Throughout this document, values are a machine-learned model's estimates of what the named functional would produce, not calculations or measurements. Some random noise has been added.

For one titanium atom in an interstitial position in the interfacial region of Zr/Ge(111) (remark: an idealized interface), the estimated r²SCAN dopant segregation energy (best interface site relative to the semiconductor interior, negative if the interface is preferred) is -2.80 eV.
The estimated r²SCAN functional places the segregation energy per atom (most stable interface position minus a position inside the semiconductor) for the Cl_i defect at the buried interface of Ni3Ge-covered Ge(001) (remark: an idealized interface) at -2.68 eV.
According to estimated r²SCAN, the minimum segregation energy (interface minus semiconductor interior, at the most favourable site) for the palladium interstitial in the interfacial region of WB (relaxed from COD 9008954)/Si(110) (remark: an idealized interface) equals -1.4 eV.
If estimated r²SCAN is used for iron at an interstitial site in the interfacial region of Zr5Ge3/Ge(110) (remark: an idealized interface), the resulting segregation energy (best interface site versus semiconductor bulk, negative values favour pile-up) is -3.0 eV.
